Neural-network predictions for possibly hypothetical materials (not first-principles results).

When trigonal Ba$_3$OS$_2$ (space group P-3m1) is calculated with ML-r2SCAN and r2SCAN+rVV10, the max. polar LO freq. is 324 cm-1.
We ran ML-r2SCAN+U and HSE06 on KNi2CoO6 (space group P1) and found that its max. polar LO freq. is 718 cm-1.
We ran ML-r2SCAN+U and HSE06 on MnGa2WO8 (space group Cmmm) and found that its max. polar LO freq. is 861 cm-1.
We ran ML-r2SCAN+rVV10 and r2SCAN on triclinic K$_3$Rb$_2$TeSe$_2$ (space group P-1) and found that its max. polar LO freq. is 174 cm-1.
We ran ML-r2SCAN on tetragonal Ba$_2$V$_2$O$_7$ (space group P4$_2$/mmc) and found that its max. polar LO freq. is 976 cm-1.
When monoclinic Gd$_2$Al$_6$At$_2$Se$_{11}$ (space group P2$_1$/c) is calculated with ML-r2SCAN and r2SCAN+rVV10, the max. polar LO freq. is 433 cm-1.
We ran ML-r2SCAN+U and HSE06 on monoclinic Zn$_2$InV$_3$O$_8$ (space group P2$_1$/c) and found that its max. polar LO freq. is 712 cm-1.
We ran ML-r2SCAN on monoclinic C$_{12}$H$_{16}$N$_4$NiO$_4$S (space group C2/c) and found that its max. polar LO freq. is 3436 cm-1.
When rhombohedral YFe$_3$RhAs$_{12}$ (space group R-3) is calculated with ML-r2SCAN, the max. polar LO freq. is 330 cm-1.
When orthorhombic Al$_3$Si$_2$Sn$_2$Sb$_3$ (space group Imm2) is calculated with ML-r2SCAN+rVV10 and r2SCAN, the max. polar LO freq. is 411 cm-1.
When La3ScO6 (space group Cmc21) is calculated with ML-r2SCAN, the max. polar LO freq. is 647 cm-1.
When MgMn(CO3)2 (space group R-3) is calculated with ML-r2SCAN+U and HSE06, the max. polar LO freq. is 1585 cm-1.
When monoclinic Ge$_2$SiS$_6$ (space group C2/c) is calculated with ML-r2SCAN+rVV10 and r2SCAN, the max. polar LO freq. is 583 cm-1.
When hexagonal Y$_3$HgCrS$_7$ (space group P6$_3$) is calculated with ML-r2SCAN and HSE06, the max. polar LO freq. is 389 cm-1.
We ran ML-r2SCAN+U and HSE06 on Ca2Pu12Ta12Mn4O41 (space group Pm) and found that its max. polar LO freq. is 749 cm-1.
We ran ML-r2SCAN+U and HSE06 on monoclinic LiCrSi$_2$O$_6$ (space group C2/c) and found that its max. polar LO freq. is 1185 cm-1.
When rhombohedral HgIn$_4$P$_4$Se (space group R3m) is calculated with ML-r2SCAN+rVV10 and r2SCAN, the max. polar LO freq. is 340 cm-1.
We ran ML-r2SCAN on Tb2B4O9 (space group P-1) and found that its max. polar LO freq. is 1395 cm-1.
We ran ML-r2SCAN+U and HSE06 on rhombohedral Mg$_2$CuSb$_3$O$_8$ (space group R-3m) and found that its max. polar LO freq. is 713 cm-1.
We ran ML-r2SCAN on rhombohedral CaC$_2$O$_2$N$_2$ (space group R-3c) and found that its max. polar LO freq. is 1744 cm-1.
When monoclinic Fe$_2$Ge$_2$O$_7$ (space group P2$_1$/c) is calculated with ML-r2SCAN, the max. polar LO freq. is 954 cm-1.
We ran ML-r2SCAN and r2SCAN+rVV10 on monoclinic Na(NH$_3$)$_2$Br (space group C2/c) and found that its max. polar LO freq. is 3760 cm-1.
We ran ML-r2SCAN on tetragonal Al$_2$SbSe$_4$ (space group I-42d) and found that its max. polar LO freq. is 403 cm-1.
When cubic ScIn$_7$Al$_{24}$P$_{32}$ (space group P-43m) is calculated with ML-r2SCAN+rVV10 and r2SCAN, the max. polar LO freq. is 484 cm-1.
We ran ML-r2SCAN+rVV10 and r2SCAN on PrNa2Cl5 (space group Pnma) and found that its max. polar LO freq. is 277 cm-1.
When Ba2GdInO5 (space group R3m) is calculated with ML-r2SCAN, the max. polar LO freq. is 641 cm-1.
When Na3BiLa2O6 (space group C2/m) is calculated with ML-r2SCAN, the max. polar LO freq. is 518 cm-1.
We ran ML-r2SCAN on tetragonal BaSrW$_2$O$_8$ (space group I-4) and found that its max. polar LO freq. is 924 cm-1.
When monoclinic Li$_3$In$_2$GaS$_6$ (space group C2) is calculated with ML-r2SCAN and r2SCAN+rVV10, the max. polar LO freq. is 430 cm-1.
When monoclinic Cs$_2$SiTe$_3$ (space group C2/m) is calculated with ML-r2SCAN and r2SCAN+rVV10, the max. polar LO freq. is 392 cm-1.
We ran ML-r2SCAN and r2SCAN+rVV10 on MgInVS4 (space group Imma) and found that its max. polar LO freq. is 402 cm-1.
When Ca3Co2O5Br2 (space group Imm2) is calculated with ML-r2SCAN+U and HSE06, the max. polar LO freq. is 763 cm-1.